Estimates, from a fitted model

compound | ML-estimated volume modulus [gigapascals]
HfWO4 is 226
MgNi7S8 is 96
NiAgSb2 is 84
bismuth selenide chloride (BiSeCl) is 30.0
ZrGeSb is 103
Cd3Co2O6 is 178
Sr4Al2Na22CO20 is 58
TiS0.3Se0.7O4 is 58